Compound & Space group & Method & Cohesive energy (E_coh) [eV/atom] \\
\hline
ordered Cs₀.₅Na₁.₅TlSe₃I₆ & C2/m, no. 12 & ML-r2SCAN+rVV10 & 2.4 \\
Y₃Au₇Si₄ & C2/m, no. 12 & ML-r2SCAN meta-GGA & 4.6 \\
PdAg₇ & Fm3̄m, no. 225 & ML-r2SCAN meta-GGA & 3.1 \\
Ga5As3Se3 & Pmm2 & ML-r2SCAN+rVV10 & 3.5 \\
Hf₄Ta₆TiRe₄W₆ & Pm, no. 6 & ML-r2SCAN+rVV10 & 7.9 \\
SrMoTiN₄ & P2₁/m, no. 11 & ML-r2SCAN meta-GGA & 5.5 \\
Y₂GaSb & Cmcm, no. 63 & ML-r2SCAN meta-GGA & 4.5 \\
YMnRhIr & F4̄3m, no. 216 & ML-r2SCAN meta-GGA & 5.6 \\
Ra₂MgNb₂O₈ & C2/c, no. 15 & ML-r2SCAN meta-GGA & 6.1 \\
Mg₃GeAs₂S₂ & P4̄m2, no. 115 & ML-r2SCAN meta-GGA & 3.6 \\
AuAlSi₂ & Cmc2₁, no. 36 & ML-r2SCAN meta-GGA & 4.1 \\
C₄H₆ClInN₂ & Pca2₁, no. 29 & ML-r2SCAN+rVV10 & 4.4 \\
Cu₂₄Ir₅ & Pma2, no. 28 & ML-r2SCAN meta-GGA & 4.4 \\
Ba₃ZnAg & C2/m, no. 12 & ML-r2SCAN meta-GGA & 2.2 \\
TiCoBiNb & Pmmm, no. 47 & ML-r2SCAN meta-GGA & 4.6 \\
ScIr₄In₈ & I4/mmm, no. 139 & ML-r2SCAN meta-GGA & 4.3 \\
Nb2Fe4GeIrPt & Cmce & ML-r2SCAN meta-GGA & 5.6 \\
SrTa₆O₁₆ & Cm, no. 8 & ML-r2SCAN meta-GGA & 7.3 \\
WCoCu₂ & I4/mmm, no. 139 & ML-r2SCAN meta-GGA & 4.9 \\
Ba₃Tb₂O₅Cl₂ & I4/mmm, no. 139 & ML-r2SCAN+rVV10 & 6.1 \\
CaSeS & Cmce, no. 64 & ML-r2SCAN meta-GGA & 4.1 \\
Tl₂SrHfS₄ & P2/m, no. 10 & ML-r2SCAN+rVV10 & 4.7 \\
Ti₅Ge₄ & I4/mmm, no. 139 & ML-r2SCAN meta-GGA & 5.0 \\
Zr₅Ga₃O & P6₃/mcm, no. 193 & ML-r2SCAN meta-GGA & 5.6 \\
As₂Al₄IrB₄ & Fmmm, no. 69 & ML-r2SCAN meta-GGA & 4.9 \\
HgZnSi2As4 & I-42m & ML-r2SCAN+rVV10 & 3.1 \\
BaMg₂S₂ & P4/nmm, no. 129 & ML-r2SCAN meta-GGA & 3.8 \\
K(NH₃)₂NH₂ & C222₁, no. 20 & ML-r2SCAN+rVV10 & 3.2 \\
Ba₂SrSbO₆ & R3̄, no. 148 & ML-r2SCAN meta-GGA & 5.0 \\
KPbLaBr₆ & P3̄1c, no. 163 & ML-r2SCAN+rVV10 & 3.7 \\
LiCuAl₂Ge₄As₈ & P1, no. 1 & ML-r2SCAN meta-GGA & 3.5 \\
C₁₆H₁₃CuIN₂P & P1̄, no. 2 & ML-r2SCAN+rVV10 & 5.1 \\